an ML model of a learned potential gives amorphous 44.7TiO2·37.6SiO2·17.6Sc2O3 a volumetric mass density of 3.41 g/cm^3.
an ML model of a learned potential gives amorphous As91La9 oxide a volumetric mass density of 3.81 g/cm^3.
an ML model of a learned potential gives amorphous 35.7Al2O3·60.1SiO2·4.2Ta2O5 a volumetric mass density of 2.85 g/cm^3.
an ML model of a learned potential gives amorphous Ta61Y20Ga19 oxynitride with 26% N a volumetric mass density of 6.09 g/cm^3.
an ML model of a learned potential predicts that amorphous 61Y2O3·22La2O3·17Ta2O5 has a volumetric mass density of 5.76 g/cm^3.
an ML model of a learned potential predicts that amorphous La66Ta22Si12 oxide has a volumetric mass density of 6.09 g/cm^3.
an ML model of a learned potential predicts that a-Si62S38 has a volumetric mass density of 2.47 g/cm^3.
an ML model of a learned potential predicts that a-Ge25Si10Te41Se24 has a volumetric mass density of 4.59 g/cm^3.
an ML model of a learned potential gives amorphous 69.3SiO2·25.5Al2O3·5.2Sc2O3 a volumetric mass density of 2.51 g/cm^3.
an ML model of a learned potential predicts that a-As49Sb16S35 has a volumetric mass density of 4.04 g/cm^3.
an ML model of a learned potential predicts that a-Ge39Sb29Te14S18 has a volumetric mass density of 5.04 g/cm^3.
an ML model of a learned potential gives a-Ga5As32Se63 a volumetric mass density of 4.30 g/cm^3.
an ML model of a learned potential predicts that amorphous As66Sr28Ta6 oxide has a volumetric mass density of 4.22 g/cm^3.
an ML model of a learned potential predicts that a-Ge0.81Y0.19O0.953N0.635 has a volumetric mass density of 4.32 g/cm^3.
an ML model of a learned potential predicts that amorphous 38.7La2O3·29.4Al2O3·31.9SiO2 has a volumetric mass density of 4.59 g/cm^3.
an ML model of a learned potential predicts that a-Si0.72Ta0.28O1.352N0.526 has a volumetric mass density of 4.04 g/cm^3.
an ML model of a learned potential predicts that a-Al0.6Si0.29Ti0.08Mg0.03O1.017N0.436 has a volumetric mass density of 2.92 g/cm^3.
an ML model of a learned potential gives a-Ga20Si33S47 a volumetric mass density of 2.71 g/cm^3.
an ML model of a learned potential predicts that a-Si0.62Al0.21Y0.17O1.061N0.499 has a volumetric mass density of 3.19 g/cm^3.
an ML model of a learned potential gives a-Ge24Sb26Se45S5 a volumetric mass density of 4.87 g/cm^3.
an ML model of a learned potential gives amorphous 93.6SiO2·4.3Ta2O5·2.1Al2O3 a volumetric mass density of 2.58 g/cm^3.
an ML model of a learned potential gives amorphous 58.1SiO2·25.8Ta2O5·12.9MgO·3.2Sc2O3 a volumetric mass density of 4.49 g/cm^3.
an ML model of a learned potential predicts that amorphous Si58Ta20Sc13Ti9 oxide has a volumetric mass density of 3.45 g/cm^3.
an ML model of a learned potential predicts that a-Si0.93Al0.07O1.766N0.133 has a volumetric mass density of 2.29 g/cm^3.
an ML model of a learned potential predicts that amorphous Si38Se40Te22 has a volumetric mass density of 3.41 g/cm^3.
an ML model of a learned potential predicts that a-Ge19Sb14Te67 has a volumetric mass density of 5.67 g/cm^3.
an ML model of a learned potential predicts that a-Si0.41Ta0.26Mg0.23Al0.1O0.925N0.617 has a volumetric mass density of 4.62 g/cm^3.
an ML model of a learned potential predicts that amorphous 62.4La2O3·29.1SiO2·8.5Ta2O5 has a volumetric mass density of 5.88 g/cm^3.
an ML model of a learned potential predicts that amorphous Ga18Ge14Se48Te20 has a volumetric mass density of 4.67 g/cm^3.
an ML model of a learned potential predicts that amorphous 52.6SrO·33.1SiO2·14.3Y2O3 has a volumetric mass density of 4.15 g/cm^3.
an ML model of a learned potential gives a-Ge28Si6As12S54 a volumetric mass density of 3.00 g/cm^3.
an ML model of a learned potential gives a-Si0.61Ti0.39O1.085N0.61 a volumetric mass density of 3.19 g/cm^3.